Values estimated by a neural network for materials that may not exist (not simulated directly).

| formula | symmetry | functional | small-sphere absorption in water over the 700–1350 nm range [μm²/μm³] |
|---|---|---|---|
| Ca2 O6 Pt1 Sc1 | #225 | ML-r²SCAN | 4.7 |
| NiPt5 | P-62m | ML-r²SCAN | 2.7 |
| N1 Sc3 Sn1 | #221 | ML-r²SCAN | 8.3 |
| Ca3 Ge1 Ir4 Zn1 | #12 | ML-r²SCAN | 5.3 |
| C4 Pt5 Sr2 | #69 | ML-r²SCAN | 6.1 |
| As1 Bi2 Ni3 Se12 | #164 | ML-r2SCAN+rVV10 | 4.1 |
| Au4 Ba1 In2 Mg1 | #166 | ML-r²SCAN | 3.4 |
| Ca3TiSe2 | Immm | ML-r2SCAN+rVV10 | 7.3 |
| Ag16 Au16 Ba9 La3 | #12 | ML-r²SCAN | 6.2 |
| Ir1 Rh2 Zn8 | #8 | ML-r²SCAN | 5.1 |
| Ga1 Sn1 Ta1 | #153 | ML-r²SCAN | 4.2 |
| Sr24ScTi7Pd8 | Amm2 | ML-r²SCAN | 7.2 |
| Pd9RhSn2 | P4/mmm | ML-r²SCAN | 3.5 |
| Ir2 Y2 Zr1 | #71 | ML-r²SCAN | 5.5 |
| Sc3Ta2Ga3 | P63/mcm | ML-r²SCAN | 4.5 |
| Ag1 Au9 Pt2 | #123 | ML-r²SCAN | 4.7 |